Machine-learning estimates for possibly hypothetical materials.

Ba3P4 (space group Fdd2) by ML-r2SCAN+rVV10 → elastic constant (C33) 71 GPa
Bi2CaRhSb6 (space group P21/c) by ML-r2SCAN → elastic constant (C33) 89 GPa
Mg5Nb10Rh9N3 (space group P-3m1, trigonal) by ML-r2SCAN → elastic constant (C33) 300 GPa
ZnSb2S2O4F12 (space group P-1) by ML-r2SCAN+U+rVV10 → elastic constant (C33) 29 GPa
LaTaAu (space group P4/nmm, tetragonal) by ML-r2SCAN → elastic constant (C33) 118 GPa
Al2GePdAu (space group Pmmm, orthorhombic) by ML-r2SCAN → elastic constant (C33) 177 GPa
CoOF3 (space group C2/m, monoclinic) by ML-r2SCAN+U+rVV10 → elastic constant (C33) 39 GPa
CaZr2Ni9 (space group Pbca) by ML-r2SCAN → elastic constant (C33) 265 GPa
YRh5As2 (space group Immm) by ML-r2SCAN → elastic constant (C33) 266 GPa
LiNiSi (space group Pnma) by ML-r2SCAN → elastic constant (C33) 175 GPa
Sm3RhSiS7 (space group P6_3, hexagonal) by ML-r2SCAN → elastic constant (C33) 122 GPa
NbGe2TeS2 (space group P2_1/m, monoclinic) by ML-r2SCAN+rVV10 → elastic constant (C33) 51 GPa
NbMoO5 (space group Cm, monoclinic) by ML-r2SCAN+U and HSE06 → elastic constant (C33) 184 GPa
Sc3SnGe2Pd3 (space group P-4m2, tetragonal) by ML-r2SCAN → elastic constant (C33) 168 GPa
La2PdGa3 (space group P-6m2, hexagonal) by ML-r2SCAN → elastic constant (C33) 102 GPa
Si3SnPd6W4Au (space group I4/mmm, tetragonal) by ML-r2SCAN → elastic constant (C33) 271 GPa